Note: every value here is a machine-learned estimate of the named method's result; none was calculated or measured. Some random noise has been added.

The predicted relaxed work of adhesion for yttrium orthosilicate (-111) covered first with 1.2e15 O atoms per square centimetre and then with gold(111) (remark: not checked against measurements), using ML-predicted r2SCAN, is about 1.0 J/m^2.
Based on ML-predicted r2SCAN+rVV10, the relaxed separation work for the strontium(001)-on-zirconium nitride (110) interface carrying Cl at an areal density of 4.5 nm^-2 (remark: this method has passed no lab check, and failed one on pairs that react) is estimated at 1.6 J/m^2.
The short answer is that the ML-predicted r2SCAN work of separation (relaxed separated slabs minus the joined interface, per unit area, with the impurity on its preferred side) for rhenium(0001) on Hf-terminated strontium hafnate (010) with 0.60 ML of C between them (remark: not checked against measurements) is about 0.90 J/m^2.
ML-predicted r2SCAN+rVV10 predicts the separation energy per unit area (after relaxation, impurity kept on the side that minimizes the energy) for the interface between ruthenium(0001) and B-terminated zirconium diboride (0001) containing an amount of O equivalent to 1/2 ML (remark: this method has passed no lab check, and failed one on pairs that react) to be 1.0 J/m^2.
